compound & space group & method & remark & result \\
\hline
amorphous Hf53Zr27Si20 oxide & - & ML-r2SCAN+rVV10 & a learned potential made the glass & mass density 6.95 g/cm^3 \\
tetragonal PtCoRbO4 & P4122, no. 91 & ML-DFT-r2SCAN & - & modulus of rigidity 44.8 GPa \\
β-Al1.25Ga0.75O3/β-Al1.25In0.5Ga0.25O3 on β-AlIn0.5Ga0.5O3(−201) & - & an ML model of a dielectric-dependent hybrid with spin–orbit coupling & this method failed a lab check & conduction band step from β-Al1.25Ga0.75O3 to β-Al1.25In0.5Ga0.25O3 -0.30 eV \\
(Sr,Zr)Ox-inserted amorphous SiO2/HfO2 (inserted cations: 50% Sr, 50% Zr) & - & ML-DFT-r2SCAN & a learned potential made the glass; this method failed a lab check; the HfO2 is largely crystalline & threshold voltage shift ΔVth -0.695 V \\
Mn3Ir/a-SiO2 interface & - & ML-DFT-r2SCAN & a learned potential made the glass & W_sep (unrelaxed) 1.11 J m⁻² \\
rhombohedral AlIrW & R3m, no. 160 & ML-DFT-r2SCAN & - & ΔHf -0.41 eV atom⁻¹ \\
cubic ScRbCs2F6(1 1 0) & Fm-3m, no. 225 & ML-DFT-r2SCAN & - & γ_surf 0.32 J m⁻² \\
tetragonal Li2SiN2 & I4/mmm, no. 139 & ML-DFT-r2SCAN & - & isotopically pure average lattice thermal conductivity at room temperature (r2SCAN, BTE) 22.8 W m⁻¹ K⁻¹ \\
Si0.55La0.37Y0.08Ox glass & - & ML-DFT-r2SCAN & a learned potential made the glass & formation energy -3.32 eV atom⁻¹ \\
orthorhombic SnHgSrS4 & Ama2, no. 40 & ML-r2SCAN+rVV10 & - & B0 38.3 GPa \\
Co0.43B0.4Hf0.11Sc0.06 glass & - & ML-DFT-r2SCAN & a learned potential made the glass; the modulus is about 15% above a fully relaxed glass's & Young's modulus E 202 GPa \\
rhombohedral Ga3MnNa3O8 & R-3m, no. 166 & ML-r2SCAN+U & without LO-TO splitting & ω_max(Γ) 629 cm^-1 \\